# Predictions of a model fitted to DFT for possibly hypothetical materials

With ML-r²SCAN+rVV10, we obtain for the ScSi(001)/WB(112) interface, fit 2 a work function difference (ScSi minus WB) of -1.1 eV. Calculations on the Mg(0001)/TiSi₂(111) [Fddd] interface with ML-r²SCAN+rVV10 yield a work function difference (Mg minus TiSi₂) of -0.7 eV. With ML-r²SCAN+rVV10, we obtain for Fm-3m Pt(100) on I4/mmm In(001) a work function difference (Pt minus In) of 1.8 eV. Calculations on the MnIr(101)/InBi(001) interface with ML-r²SCAN+rVV10 yield a work function difference (MnIr minus InBi) of 0.5 eV. With ML-r²SCAN+rVV10, we obtain for the Fe(110)/ZrB₂(101̄1) interface a work function difference (Fe minus ZrB₂) of 0.8 eV. With ML-r²SCAN+rVV10, we obtain for the HfH₂(101)/Sn(100) interface a work function difference (HfH₂ minus Sn) of -0.3 eV. With ML-r²SCAN+rVV10, we obtain for the TiW(110) [bcc (110)]/HfRu(100) interface a work function difference (TiW minus HfRu) of 0.5 eV. With ML-r²SCAN+rVV10, we obtain for the Nb(110)/CoSn(101̄0) interface a work function difference (Nb minus CoSn) of 0.4 eV. Calculations on I4/mmm VNi3(112) on Cmcm YGe(001), fit 3 with ML-r²SCAN+rVV10 yield a work function difference (VNi₃ minus YGe) of 1.8 eV. Calculations on the NbAu₂(112̄0)/NiSi(001) interface with ML-r²SCAN+rVV10 yield a work function difference (NbAu₂ minus NiSi) of 0.5 eV. Calculations on the YAg(111)/Al(100) interface, fit 4 with ML-r²SCAN+rVV10 yield a work function difference (YAg minus Al) of -1.4 eV. Calculations on the CoSi(111)/Ti₆Ge₅(011) interface with ML-r²SCAN+rVV10 yield a work function difference (CoSi minus Ti₆Ge₅) of 1.2 eV. Calculations on Pnma NiGe(001) on C2/m NbSb2(10-1) with ML-r²SCAN+rVV10 yield a work function difference (NiGe minus NbSb₂) of -0.3 eV. Calculations on the Mo₂B(101)/fcc Co(111) interface with ML-r²SCAN+rVV10 yield a work function difference (Mo₂B minus Co) of -1.1 eV. With ML-r²SCAN+rVV10, we obtain for the Zr₃Al₃C₅(0001)/TaN(101̄1) [P6̄2m] interface a work function difference (Zr₃Al₃C₅ minus TaN) of -1.1 eV. Calculations on the Y₄C₅(010)/Ta₂Si(112) interface with ML-r²SCAN+rVV10 yield a work function difference (Y₄C₅ minus Ta₂Si) of -0.8 eV. Calculations on Pm-3m FeRh(110) on P-3m1 Ni2In3(01-11), fit 3 with ML-r²SCAN+rVV10 yield a work function difference (FeRh minus Ni₂In₃) of 0.6 eV. With ML-r²SCAN+rVV10, we obtain for the Ti₅Te₄(110)/Fe₂B(101) interface a work function difference (Ti₅Te₄ minus Fe₂B) of -0.4 eV. With ML-r²SCAN+rVV10, we obtain for the Ti₂O(0001)/MgB₂(0001) interface a work function difference (Ti₂O minus MgB₂) of -1.3 eV. With ML-r²SCAN+rVV10, we obtain for the NbIr₃(100)/NbSe₃(101̄) interface a work function difference (NbIr₃ minus NbSe₃) of 0.1 eV. With ML-r²SCAN+rVV10, we obtain for Fm-3m NbN(100) on Pm-3m ScRh3(100) a work function difference (NbN minus ScRh₃) of -1.8 eV. With ML-r²SCAN+rVV10, we obtain for P6/mmm MgB2(0001) on P63/mcm Sc5Ge3(10-10) a work function difference (MgB₂ minus Sc₅Ge₃) of 2.6 eV. With ML-r²SCAN+rVV10, we obtain for Pm-3m MgPd(110) on P63/mcm Sc5Si3(0001) a work function difference (MgPd minus Sc₅Si₃) of 1.4 eV. Calculations on the TiSi₂(010) [Fddd]/Ni₃Si(111) interface with ML-r²SCAN+rVV10 yield a work function difference (TiSi₂ minus Ni₃Si) of -0.6 eV. With ML-r²SCAN+rVV10, we obtain for the hexagonal Co(101̄0)/ScPd₃(111) interface a work function difference (Co minus ScPd₃) of 0.3 eV. Calculations on Pm-3m YbPd(110) on P-421c Pd4Se(110) with ML-r²SCAN+rVV10 yield a work function difference (YbPd minus Pd₄Se) of -1.6 eV. Calculations on the CoSi(100)/HgPo(100) interface with ML-r²SCAN+rVV10 yield a work function difference (CoSi minus HgPo) of 0.0 eV. Calculations on the In(101)/NbAu₂(101̄0) interface with ML-r²SCAN+rVV10 yield a work function difference (In minus NbAu₂) of -0.3 eV. Calculations on the Cu₃Sn(001)/Co₂Al₉(011) interface with ML-r²SCAN+rVV10 yield a work function difference (Cu₃Sn minus Co₂Al₉) of 0.4 eV. Calculations on the PtSb(101̄0)/YSe(100) interface with ML-r²SCAN+rVV10 yield a work function difference (PtSb minus YSe) of 2.0 eV. With ML-r²SCAN+rVV10, we obtain for the Fe₃O₄(111)/V₂AlC(0001) interface a work function difference (Fe₃O₄ minus V₂AlC) of -0.2 eV. Calculations on the Cr₂AlC(0001)/TaAs₂(100) interface, fit 4 with ML-r²SCAN+rVV10 yield a work function difference (Cr₂AlC minus TaAs₂) of -0.2 eV.